Estimated by a model fitted to DFT

Calculations on Re(0001) on top of BaF₂(110) (fluorite structure) with ML-r²SCAN+rVV10 (remark: this method failed a lab check: a work of adhesion's change between two substrates) yield a work of separation (WoS) of 0.4 J/m2. With ML-r²SCAN+rVV10, we obtain for Cmcm HfGe2(001) on P63/mmc Zr(10-11) a work of interfacial separation of 3.8 J/m2. With ML-r²SCAN+rVV10, we obtain for the Sm(0001)/TiSe₂(0001) interface a work of interfacial separation of 2.5 J/m2. With ML-r²SCAN+rVV10, we obtain for the Sr₃As₄(010)/PtS(110) interface a work of interfacial separation of 1.6 J/m2.